Estimates, from a fitted model

# ML-estimated melting point [K]; ML-estimated shear modulus [gigapascals]; ML-estimated highest phonon frequency [wavenumbers]
BOCl, 379, 8.2, 1597
Pd0.95In0.05, 1729, 46.0, 215
La2Sc4O9, 2490, 83, 693
SbS, 866, 15.5, 302
YbAs3 (Pmmn), 1226, 35.1, 226
Er2Sc2Al, 1381, 30.8, 242
Er6Cl7 (C2/m), 1310, 19.8, 245
Sr2Nd3Br13, 922, 13.3, 178
Cs3Tb4Ta3S3N8, 1774, 38.6, 795
Rb2Sn(PSe3)2, 813, 8.6, 474
Fe2V2O7, 1630, 57, 789
AlNd6EuO12, 2264, 58, 686
Br20Cs11La3, 1008, 6.0, 161
Br6GdRb3, 977, 6.6, 177
La2Tb6In2Si2O19, 2147, 60, 870
F3Si5, 913, 29.9, 591
Rb3GdCl6, 1025, 8.3, 250
Ba3VO4.56S0.24, 1881, 32.4, 766
MgAl2, 984, 27.6, 293
F3OAs, 352, 10.9, 1041
Fe3Co2 (#123), 1727, 85, 305
PrCoC2, 1887, 76, 1040
K2TiGeO5, 1434, 36.2, 905
CsZrBiSO7, 1451, 31.3, 1140
KTa0.3Nb0.7O3, 1744, 77, 717
Rb3PrPdCl8, 852, 8.9, 325
BrF, 250, 6.0, 485
Cd0.67Sr0.33F2, 1376, 27.7, 374
Ge3Pd5 (P63/mcm), 1286, 39.5, 248
Ag3InBr6, 646, 7.3, 206
Nd26Os8In9, 1212, 25.6, 173
SOF2, 164, 3.64, 1198